PtAg6Ca (P4/mmm) was studied in ML-r2SCAN, where its imaginary part of the interband dielectric function at 1.5 eV equals 13. BScCu3 (No. 63) was studied in ML-r2SCAN, where its imaginary part of the interband dielectric function at 1.5 eV equals 23. Ti3Pd2Rh (No. 10) was studied in ML-r2SCAN, where its imaginary part of the interband dielectric function at 1.5 eV equals 27. Within ML-r2SCAN, Hf2Ru4GaGe (Pmmm) is found to have an imaginary part of the interband dielectric function at 1.5 eV of 13. HgNb2Te4 (No. 156) was studied in ML-r2SCAN+rVV10, where its imaginary part of the interband dielectric function at 1.5 eV equals 8. Within ML-r2SCAN, ErIrSn (No. 189) is found to have an imaginary part of the interband dielectric function at 1.5 eV of 13. Within ML-r2SCAN, Ba2In5GaTeAu5 (No. 5) is found to have an imaginary part of the interband dielectric function at 1.5 eV of 26. Within ML-r2SCAN, Zn16GaGe (R-3m) is found to have an imaginary part of the interband dielectric function at 1.5 eV of 45. La4MgCo2Ag2 (No. 157) was studied in ML-r2SCAN, where its imaginary part of the interband dielectric function at 1.5 eV equals 25. Within ML-r2SCAN, Ti4V2Ta (No. 166) is found to have an imaginary part of the interband dielectric function at 1.5 eV of 28. Within ML-r2SCAN, Y5Co2Ga2 (No. 64) is found to have an imaginary part of the interband dielectric function at 1.5 eV of 24. BaNi6Al4 (R3) was studied in ML-r2SCAN, where its imaginary part of the interband dielectric function at 1.5 eV equals 23. Within ML-r2SCAN, Ba3GaAlGe2 (No. 44) is found to have an imaginary part of the interband dielectric function at 1.5 eV of 13. Within ML-r2SCAN, Sr3ScZn4 (No. 123) is found to have an imaginary part of the interband dielectric function at 1.5 eV of 12. Within ML-r2SCAN, Sc2Zr2Co3 (No. 199) is found to have an imaginary part of the interband dielectric function at 1.5 eV of 29. CaZr2Zn4Ga2Ge6 (No. 156) was studied in ML-r2SCAN, where its imaginary part of the interband dielectric function at 1.5 eV equals 24. Within ML-r2SCAN, La4Mg2CoGe8Pt5 (No. 115) is found to have an imaginary part of the interband dielectric function at 1.5 eV of 19. Within ML-r2SCAN, LaRhPO (No. 129) is found to have an imaginary part of the interband dielectric function at 1.5 eV of 4.6. Within ML-r2SCAN, Sr7Ga12PdRh4 (No. 62) is found to have an imaginary part of the interband dielectric function at 1.5 eV of 23. Ba2CuPd3Al4 (No. 115) was studied in ML-r2SCAN, where its imaginary part of the interband dielectric function at 1.5 eV equals 21. Within ML-r2SCAN, LaPb3 (No. 127) is found to have an imaginary part of the interband dielectric function at 1.5 eV of 29. Within ML-r2SCAN, Mg2GaMo2 (No. 166) is found to have an imaginary part of the interband dielectric function at 1.5 eV of 24. Within ML-r2SCAN, Mg15Al (No. 187) is found to have an imaginary part of the interband dielectric function at 1.5 eV of 25. CaNi2P2 (I4/mmm) was studied in ML-r2SCAN, where its imaginary part of the interband dielectric function at 1.5 eV equals 12.